# Values estimated by a neural network for possibly hypothetical materials

When a BaZrxTi1−xO3 (x = 0.25)/YScxLu1−xO3 (x = 0.5) heterostructure, (001) orientation, at the in-plane lattice constant of SrTiO3 is calculated with an ML model of a dielectric-dependent hybrid+SOC (remark: this method failed a lab check), the hole barrier from the first layer into the second is -0.32 eV.
When CoRh2Ge2 (space group Iba2) is calculated with ML-r2SCAN meta-GGA, the resistivity at 300 K is 39.3 μΩ cm.